Surrogate-model predictions for materials that may not exist

Compound & Symmetry & Theory & low-frequency dielectric constant \\
\hline
aluminum chromate & R-3, No. 148 & ML-r2SCAN & 7.0 \\
SnMoO₅ & R-3m, No. 166 & ML-r2SCAN & 8.5 \\
GaAs₃O₉ & C2/c, No. 15 & ML-r2SCAN+U and HSE06 & 6.9 \\
barium fluoride & I-43m, No. 217 & ML-PBE0 & 8.6 \\
Ca₃ZnO₄ & P3₁21, No. 152 & ML-r2SCAN and HSE06 & 13.6 \\
Mg₁₆Te₃Se₂S₂₂ & P4mm, No. 99 & ML-r2SCAN+rVV10 & 15.8 \\
ZnCrF₅ & P2₁/c, No. 14 & ML-r2SCAN+U and HSE06 & 6.51 \\
lithium cadmium borate & P2₁/c, No. 14 & ML-r2SCAN & 7.9 \\
K2AlF5 & Pnma & ML-r2SCAN0 & 5.69 \\
Al₄SnO₈ & C2/m, No. 12 & ML-r2SCANh & 8.0 \\
GaRuF₆ & C2/c, No. 15 & ML-r2SCAN & 5.98 \\
europium(II) fluoride & Pnma, No. 62 & ML-r2SCAN & 9.8 \\
AgAlTe2 & Cmc21 & ML-r2SCAN & 10.0 \\
strontium hexafluorotitanate & I4/m, No. 87 & ML-r2SCAN & 8.2 \\
SrAgCrF6 & P21/c & ML-r2SCAN+rVV10 and HSE06 & 7.3 \\
Lu₂OS₂ & P2₁/c, No. 14 & ML-r2SCAN & 16.4 \\